tetragonal RuO₂(100) on top of monoclinic As₂Te₃(100) was studied in ML-r2SCAN+rVV10 with HSE06 band edges (remark: this method failed a lab check), where its electron injection barrier equals 0.43 eV.